# Values estimated by a neural network for real and hypothetical materials (not calculations)

In₂AsP(001)–TaPt₃ interface
functional: ML-r2SCAN meta-GGA
interface energy: 0.9 J/m²

PtSb on GaAs(110)
functional: ML-r2SCAN meta-GGA
interface energy: 0.6 J/m²

ZrIr2 on ZnSe(110)
functional: ML-r2SCAN meta-GGA
interface energy: 0.8 J/m²

Si(001)–Ti₃AlC₂ interface, with Se segregated at the interface
functional: ML-r2SCAN meta-GGA
interface energy: -0.6 J/m²

ZrSi2 on GaN(0001)
functional: ML-r2SCAN meta-GGA
interface energy: 0.6 J/m²

AlSb(110)–Ni₃Ge interface
functional: ML-r2SCAN meta-GGA
interface energy: 0.8 J/m²

4H-SiC(0001̄)–LaSn₃ interface
functional: ML-r2SCAN meta-GGA
interface energy: 1.4 J/m²

Ti2In5 on AlGaN2(000-1)
functional: ML-r2SCAN meta-GGA
interface energy: 0.8 J/m²

H-terminated diamond(110)–Lu interface
functional: ML-r2SCAN meta-GGA
interface energy: 0.3 J/m²

c-BN(110)–Ti₅Sn₃ interface
functional: ML-r2SCAN meta-GGA
interface energy: 2.5 J/m²

AlN(101̄0)–Hf₅Ge₃ interface
functional: ML-r2SCAN meta-GGA
interface energy: 2.0 J/m²

Cu2Sb on AlP(001)
functional: ML-r2SCAN meta-GGA
interface energy: 0.8 J/m²

CdS(101̄0)–TaRu interface
functional: ML-r2SCAN meta-GGA
interface energy: 0.3 J/m²

Ti5Sn3 on BeTe(001)
functional: ML-r2SCAN meta-GGA
interface energy: 0.5 J/m²

BeTe(001)–PdBi₂ interface
functional: ML-r2SCAN meta-GGA
interface energy: 0.6 J/m²

β-Ga₂O₃(100)–Tl interface
functional: ML-r2SCAN meta-GGA
interface energy: 0.9 J/m²

HfSi2 on O-terminated diamond(110)
functional: ML-r2SCAN meta-GGA
interface energy: -3.4 J/m²

InAs(110)–Rh₂P interface
functional: ML-r2SCAN meta-GGA
interface energy: 0.9 J/m²

Ga₂AsP(001)–ZrVSi interface
functional: ML-r2SCAN meta-GGA
interface energy: -0.1 J/m²

SiGe(001)–Nb₃Pb interface
functional: ML-r2SCAN meta-GGA
interface energy: 0.4 J/m²

3C-SiC(001)–ErAu₂ interface
functional: ML-r2SCAN meta-GGA
interface energy: 1.8 J/m²

CdZnTe₂(001)–Hf interface
functional: ML-r2SCAN meta-GGA
interface energy: 0.1 J/m²

AlP(001)–RhAs interface
functional: ML-r2SCAN meta-GGA
interface energy: 0.8 J/m²

AlGaSb₂(110)–NbPtSi interface
functional: ML-r2SCAN meta-GGA
interface energy: 0.9 J/m²

VB on Si(001)
functional: ML-r2SCAN meta-GGA
interface energy: 2.1 J/m²

Ga₂AsSb(110)–PdZn interface
functional: ML-r2SCAN meta-GGA
interface energy: 0.7 J/m²

AlAs(110)–Au₃Zn interface
functional: ML-r2SCAN meta-GGA
interface energy: 0.6 J/m²

ZnS(001)–LaIr₅ interface
functional: ML-r2SCAN meta-GGA
interface energy: -0.7 J/m²

Hf3Ge2 on SiGe(110)
functional: ML-r2SCAN meta-GGA
interface energy: 0.9 J/m²

InGaP₂(001)–Ti₂N interface
functional: ML-r2SCAN meta-GGA
interface energy: 0.4 J/m²

diamond(001)–Cu₂Sb interface
functional: ML-r2SCAN meta-GGA
interface energy: 4.3 J/m²

Hf3Rh5 on Si(111)
functional: ML-r2SCAN meta-GGA
interface energy: 0.0 J/m²